Predictions of a model fitted to DFT for materials that may not exist (not calculations)

When monolayer HfS2 on Ru(10-11) is calculated with ML-r²SCAN+rVV10 with HSE06 band edges (remark: this method failed a lab check), the electron barrier is 0.49 eV.